Estimates for ideal, clean interfaces

* HfC(100) on top of Be(0001): estimated r²SCAN+rVV10 work of separation 2.1 J m-2